Estimates for ideal, clean interfaces

V8N(100) (P42/mnm)/YSi2(001) (I41/amd) interface / ML-r2SCAN+rVV10 / W_sep: 4.01 J/m^2
PdGa(100) (P213)/CoAsS(010) (Pca21) interface / ML-r2SCAN+rVV10 (remark: this method failed a lab check: work of separation) / W_sep: 1.28 J/m^2
Ca3WO6(10-1) (P21/c)/TlBr(110) (Pm-3m) interface / ML-r2SCAN+rVV10 / W_sep: 1.01 J/m^2
La(111) on SiO2(001) (α-cristobalite structure) / ML-r2SCAN+rVV10 (remark: this method failed a lab check: a work of adhesion's change between two substrates) / W_sep: 2.95 J/m^2
NbB(001) (Cmcm)/TmIn3(111) (Pm-3m) interface / ML-r2SCAN+rVV10 / W_sep: 2.74 J/m^2
Im-3m W(111) on Cmcm ScGe(001) / ML-r2SCAN+rVV10 / W_sep: 3.62 J/m^2
La(001) on YVO4(110) (zircon structure) / ML-r2SCAN+rVV10 (remark: this method failed a lab check: a work of adhesion's change between two substrates) / W_sep: 1.49 J/m^2
LaMg(110) (Pm-3m)/La2Zr2O7(110) (Fd-3m) interface / ML-r2SCAN+rVV10 (remark: this method failed a lab check: work of separation) / W_sep: 1.2 J/m^2
Re(0001) on SrVO3(110) (cubic perovskite structure) / ML-r2SCAN+rVV10 (remark: this method has passed no lab check, and failed one on pairs that react) / W_sep: 1.63 J/m^2
SrHfO3(101) (Pnma)/SiSe2(010) (Ibam) interface / ML-r2SCAN+rVV10 / W_sep: 0.38 J/m^2
Fm-3m ZrN(100) on P213 FeSi(100) / ML-r2SCAN+rVV10 (remark: this method failed a lab check: work of separation) / W_sep: 3.82 J/m^2
TaB2(10-12) (P6/mmm)/Zr3AlN(001) (Cmcm) interface / ML-r2SCAN+rVV10 / W_sep: 3.71 J/m^2
TiRu(100) (Pm-3m)/Ni3S2(21-31) (R32) interface / ML-r2SCAN+rVV10 / W_sep: 3.75 J/m^2
TiAlN2(110) (P4/mmm) [rock salt (100)]/Cu3Sn(001) (Pmmn) interface / ML-r2SCAN+rVV10 / W_sep: 1.13 J/m^2
P42/mnm CoGa3(111) on Fm-3m Au(111) / ML-r2SCAN+rVV10 / W_sep: 2.29 J/m^2
Ni3P(110) (I-4)/RuO2(110) (P42/mnm) interface / ML-r2SCAN+rVV10 / W_sep: 1.65 J/m^2
BeSiN2(010) (Pna21)/HfO2(100) (P42/nmc) interface / ML-r2SCAN+rVV10 / W_sep: 1.99 J/m^2
LaZn(100) (Pm-3m)/Sr3Ti2O7(001) (I4/mmm) interface / ML-r2SCAN+rVV10 (remark: this method failed a lab check: work of separation) / W_sep: 1.64 J/m^2
GaN(10-10) (P63mc)/CaSb2O6(10-12) (P-31m) interface / ML-r2SCAN+rVV10 / W_sep: 1.77 J/m^2
Co2Si(100) (Pnma)/GeS(001) (Pnma) interface / ML-r2SCAN+rVV10 (remark: this method failed a lab check: work of separation) / W_sep: 2.42 J/m^2
CoAl(110) (Pm-3m)/CdSe(110) (F-43m) interface / ML-r2SCAN+rVV10 (remark: this method failed a lab check: work of separation) / W_sep: 1.37 J/m^2
TiAl3(112) (I4/mmm)/Sr3BiN(110) (Pm-3m) interface / ML-r2SCAN+rVV10 (remark: this method failed a lab check: work of separation) / W_sep: 0.86 J/m^2
XeF2(101) (I4/mmm)/BiOBr(001) (P4/nmm) interface / ML-r2SCAN+rVV10 / W_sep: 0.19 J/m^2
Pa(110) (I4/mmm)/ScB2(10-11) (P6/mmm) interface / ML-r2SCAN+rVV10 / W_sep: 3.46 J/m^2